Neural-network predictions for possibly hypothetical materials (not first-principles results)

crystal	space group	method	bulk modulus [GPa]
As(BF4)F4	P21/c	ML-r2SCAN+rVV10	14
Ba4MgSb3O12	Im-3m	ML-r2SCAN	140
Sc7Zn8CrAsP7O8	P-1	ML-r2SCAN	106
Sr4As2Se	Fd-3m	ML-r2SCAN+rVV10	33
Li4Fe3ScO8	C222	ML-r2SCAN+U	134
Pd5Pt6Ga	Immm	ML-PBEsol	236
Y8CuPt2	C2/m	ML-r2SCAN	60
RbRhS2	P63/mcm	ML-r2SCAN+rVV10	67